# Predictions of a model fitted to DFT for possibly hypothetical materials

When the TiB(210)–Bi(0001) interface is calculated with ML-r²SCAN+rVV10 (remark: this method failed a lab check), the work of separation is 1.37 J/m².
We ran an ML model of a dielectric-dependent hybrid + spin-orbit coupling on the Sr0.5Pb0.5Hf0.75Sn0.25O3/KNbO3 heterojunction, strained to SrTiO3 (001) (remark: this method failed a lab check) and found that its electron barrier from the first layer into the second is -2.01 eV.
When amorphous Ge26Sb8Se59Te7 is calculated with ML-r²SCAN+rVV10 (remark: a learned potential made the glass), the Young's modulus is 16.6 GPa.
When Ca2OS (space group Cm, monoclinic) is calculated with ML-DFT (r2SCAN) (remark: without LO-TO splitting), the highest zone-center phonon is 440 cm-1.
When amorphous La2O3-SiO2 (43.9 mol% La2O3, balance SiO2) is calculated with an ML model of a learned potential, the density is 5.03 g/cm³.
We ran ML-r²SCAN, from the Fermi surface on CaNi4Ga6 (space group R3m, rhombohedral) and found that its mean plasma frequency is 4.05 eV.
We ran an ML model of a dielectric-dependent hybrid + spin-orbit coupling on the AgSbO3/LaScO3 heterojunction, strained to PbHfO3 (001) (remark: this method failed a lab check) and found that its electron barrier from the first layer into the second is 3.95 eV.
When Ba2PrRhO6 (space group P4mm, tetragonal) is calculated with ML-hybrid DFT (HSE06) (remark: 4f levels left out), the estimated band gap is 1.06 eV.